hexagonal NdBe$_2$BN$_3$H (P-62c, #190)
functional: ML-DFT (LDA)
formation energy: -1.27 eV/atom

orthorhombic CeAuAl (Pnma, #62)
functional: ML-DFT-r2SCAN
formation energy: -0.75 eV/atom

PbMg4Ti5O16 (Cm)
functional: ML-DFT-r2SCAN
formation energy: -2.95 eV/atom

orthorhombic LiCa$_4$AgAs$_2$Te$_2$ (Pmmn, #59)
functional: ML-DFT-HSE06
formation energy: -1.37 eV/atom

tetragonal CaZn$_{11}$ (I4$_1$/amd, #141)
functional: ML-DFT-r2SCAN
formation energy: -0.20 eV/atom

cubic Ba$_3$AlO (Pm-3m, #221)
functional: ML-r2SCAN+rVV10
formation energy: -1.26 eV/atom

trigonal K$_2$TeO$_2$ (P321, #150)
functional: ML-r2SCAN+rVV10
formation energy: -1.47 eV/atom

monoclinic Bi$_2$In$_2$Te$_5$ (Cm, #8)
functional: ML-HSEsol
formation energy: -0.28 eV/atom

cubic Ga$_5$Ni$_6$ (F-43m, #216)
functional: ML-DFT-r2SCAN
formation energy: -0.31 eV/atom

tetragonal La$_2$Zn$_4$AlSn$_3$ (P-4m2, #115)
functional: ML-DFT-r2SCAN
formation energy: -0.46 eV/atom

orthorhombic KAlIn$_2$Cu$_2$ (Cmcm, #63)
functional: ML-DFT-r2SCAN
formation energy: -0.12 eV/atom

triclinic H$_8$C$_7$Br$_3$N$_5$O$_3$ (P1, #1)
functional: ML-DFT-r2SCAN
formation energy: -0.21 eV/atom

monoclinic Sr$_{15}$Zr$_4$Ti$_{12}$CuO$_{48}$ (Cm, #8)
functional: ML-HSEsol
formation energy: -3.31 eV/atom

triclinic C$_8$H$_{16}$CuN$_8$Au (P-1, #2)
functional: ML-r2SCAN+rVV10
formation energy: -0.02 eV/atom

tetragonal V$_3$Bi (I4/mcm, #140)
functional: ML-DFT-r2SCAN
formation energy: 0.10 eV/atom

cubic Ca$_5$La$_{10}$Zr$_3$In$_{18}$ (P-43n, #218)
functional: ML-DFT-r2SCAN
formation energy: -0.59 eV/atom